Estimates for ideal, clean interfaces

With ML-estimated r2SCAN+rVV10, we obtain for the KrF<sub>2</sub> (112) (I4/mmm)/TeO<sub>3</sub> (11-20) (R-3c) interface a work of separation of 0.73 J/m². With ML-estimated r2SCAN+rVV10, we obtain for the ScB<sub>2</sub> (10-11) (P6/mmm)/Ge (111) (Fd-3m) interface (remark: this method failed a lab check: work of separation) a work of separation of 2.17 J/m². Calculations on the NdMg<sub>2</sub> (111) (Fd-3m)/Si (111) (Fd-3m) interface with ML-estimated r2SCAN+rVV10 (remark: this method failed a lab check: work of separation) yield a work of separation of 2.98 J/m². Calculations on Fd-3m ZrMo2(110) on P63/mmc NiSb(10-10) with ML-estimated r2SCAN+rVV10 yield a work of separation of 3.61 J/m². Calculations on Fm-3m Ag(111) on I4/mmm Ca4As2O(001) with ML-estimated r2SCAN+rVV10 (remark: this method failed a lab check: work of separation) yield a work of separation of 1 J/m². Calculations on P213 RhSi(100) on Fm-3m Mg2Ge(110) with ML-estimated r2SCAN+rVV10 (remark: this method failed a lab check: work of separation) yield a work of separation of 1.88 J/m². Calculations on Fm-3m PtIn2(110) on C2/m TaTe2(20-1) with ML-estimated r2SCAN+rVV10 yield a work of separation of 0.79 J/m². Calculations on the Cu<sub>2</sub>GeTe<sub>3</sub> (010) (Imm2)/Ta<sub>6</sub>S (10-1) (C2/c) interface with ML-estimated r2SCAN+rVV10 yield a work of separation of 2.1 J/m². Calculations on P42/n Nb3Si(100) on Pna21 ZnGeN2(010) with ML-estimated r2SCAN+rVV10 (remark: this method failed a lab check: work of separation) yield a work of separation of 3.14 J/m². Calculations on the Nb<sub>3</sub>Au (111) (Pm-3n)/GaS (0001) (P6<sub>3</sub>/mmc) interface with ML-estimated r2SCAN+rVV10 (remark: this method failed a lab check: work of separation) yield a work of separation of 1 J/m². With ML-estimated r2SCAN+rVV10, we obtain for the PdSb<sub>2</sub> (111) (Pa-3)/TiH<sub>2</sub> (101) (I4/mmm) interface a work of separation of 1.62 J/m². With ML-estimated r2SCAN+rVV10, we obtain for the Ti<sub>5</sub>Te<sub>4</sub> (100) (I4/m)/In (101) (I4/mmm) interface a work of separation of 0.51 J/m². Calculations on the Er (0001) (P6<sub>3</sub>/mmc)/K<sub>2</sub>O (110) (Fm-3m) interface with ML-estimated r2SCAN+rVV10 (remark: this method failed a lab check: work of separation) yield a work of separation of 1.35 J/m². Calculations on the Mo<sub>2</sub>B (101) (I4/mcm)/SiO<sub>2</sub> (10-10) (P3<sub>2</sub>21) interface with ML-estimated r2SCAN+rVV10 (remark: this method failed a lab check: work of separation) yield a work of separation of 2.93 J/m². With ML-estimated r2SCAN+rVV10, we obtain for the TaN (11-20) (P-6m2)/K (111) (Im-3m) interface a work of separation of 1.17 J/m². With ML-estimated r2SCAN+rVV10, we obtain for the C (0001) (P6<sub>3</sub>/mmc)/CsAu (110) (Pm-3m) interface (remark: this method failed a lab check: work of separation) a work of separation of 0.35 J/m².